Cl₃RbZn (space group P6₃/mmc) | ML-r2SCAN meta-GGA | electron polaron binding energy: 89 meV
BaCaGe₂O₇Sr (space group P2₁) | ML-r2SCAN meta-GGA | electron polaron binding energy: 134 meV
Al₃GaO₃Rb₂Se₃ (space group Immm) | ML-r²SCAN+rVV10 and r²SCAN | electron polaron binding energy: 74 meV
C₃Ge₃P₈ (space group P6₃/m) | ML-r2SCAN meta-GGA | electron polaron binding energy: 7 meV
Lu3GaO6 (space group R-3) | ML-r2SCAN meta-GGA | electron polaron binding energy: 115 meV
O₇Sn₂Sr₃ (space group P3) | ML-r²SCAN+rVV10 and r²SCAN | electron polaron binding energy: 121 meV
CsCuGeS₄ (space group P4₂/mnm) | ML-r2SCAN meta-GGA | electron polaron binding energy: 47 meV
Mg3O2Cl2 (space group P21/c) | ML-r2SCAN meta-GGA | electron polaron binding energy: 121 meV
CaCdP₄Si₂ (space group I4̄) | ML-r2SCAN meta-GGA | electron polaron binding energy: 18 meV
CaMnSiCl5 (space group C2/c) | ML-r2SCAN meta-GGA | electron polaron binding energy: 144 meV
HfLi₈O₆ (space group R3̄) | ML-r2SCAN meta-GGA | electron polaron binding energy: 339 meV
sodium germanate (space group Cmc2₁) | ML-r2SCAN meta-GGA | electron polaron binding energy: 134 meV